Neither calculated nor measured, every value below is a machine-learned model's estimate of what the named method would find. Some random noise has been added.

If surrogate r2SCAN is used for interstitial Ti at the interface between CuTe and Si(001) (remark: an idealized interface), the resulting segregation energy (negative when the best interface site is more stable than a site inside the semiconductor) is about -0.6 eV.
The value we adopt for the surrogate r2SCAN dopant segregation energy (positive if the dopant prefers the semiconductor interior to every interface site) of a single Pt interstitial at the junction of HfRh3 and Si(111) (remark: an idealized interface) is -3.0 eV.
Note on an extra Au atom between lattice sites at the interface that Ge(111) forms with La (remark: an idealized interface): segregation energy with surrogate r2SCAN is -4.2 eV.
The segregation energy that surrogate r2SCAN assigns to the Mg (hcp)/SiGe(001) heterointerface hosting Al on the Si sublattice (remark: an idealized interface) is -1.6 eV.
With surrogate r2SCAN, the interfacial segregation energy (energy at the preferred interface site, taking the semiconductor interior as zero) for substitutional Mg at the boundary between Si(001) and a film of TiIr3 (remark: an idealized interface) is -2.9 eV.
With surrogate r2SCAN, the best-site segregation energy for an interface between amorphous HfTiO4 and Si(001) containing a single Al interstitial (remark: an idealized interface; a learned potential made the glass) is -3.82 eV.
[surrogate r2SCAN] The segregation energy (negative when the best interface site is more stable than a site inside the semiconductor) for the Sn_Si substitutional defect at the boundary between Si(110) and a film of W (bcc) (remark: an idealized interface) is -0.4 eV.
This section concerns the Ti_i defect at the interface of Si(110) with an overlayer of Pt (fcc) (remark: an idealized interface), whose segregation energy (negative when the best interface site is more stable than a site inside the semiconductor) in surrogate r2SCAN is -2.46 eV.
The surrogate r2SCAN number for the interface segregation energy of a single Li interstitial at an interface site in the TiB/Si(001) stack (remark: an idealized interface) is -0.1 eV.
Density functional theory with surrogate r2SCAN puts the segregation energy (negative when the best interface site is more stable than a site inside the semiconductor) for an extra S atom between lattice sites where Ca5Si3 meets Ge(111) (remark: an idealized interface) at about -3.6 eV.
According to surrogate r2SCAN, the bulk-to-interface segregation energy for an interface between amorphous Ho2Si2O7 and Si(001) containing the C interstitial (remark: an idealized interface; a learned potential made the glass) equals -0.6 eV.
With surrogate r2SCAN, the minimum segregation energy (interface minus semiconductor interior, at the most favourable site) for the Be-on-Si substitution where Mo3Si meets Si(111) (remark: an idealized interface) is -2.24 eV.
For one Sn atom in place of a host Ge atom at the ZrN/Ge(001) interface (remark: an idealized interface), we find the surrogate r2SCAN interfacial segregation energy (energy at the preferred interface site, taking the semiconductor interior as zero) to be -0.27 eV.
Modelling N substituting for Si at the junction of NiP3 and Si(110) (remark: an idealized interface) with surrogate r2SCAN, one finds that the interface segregation energy (referenced to the dopant inside the semiconductor, negative if the best interface site attracts it) is -1.8 eV.
For a single C atom replacing Si at the boundary between SiGe(110) and a film of Tm (hcp) (remark: an idealized interface), surrogate r2SCAN gives the dopant segregation energy as -1.40 eV.
Q: What is the surrogate r2SCAN dopant segregation energy (positive if the dopant prefers the semiconductor interior to every interface site) for one Ag atom in an interstitial position located at the SiGe(001)/amorphous Hf0.7Al0.3O1.59N0.18 boundary (remark: an idealized interface; a learned potential made the glass)? A: -1.7 eV.
Checked the surrogate r2SCAN minimum segregation energy (interface minus semiconductor interior, at the most favourable site) for an extra N atom between lattice sites where amorphous Y2Zr2O7 meets Si3Ge(001) (remark: an idealized interface; a learned potential made the glass) and got about -1.1 eV.
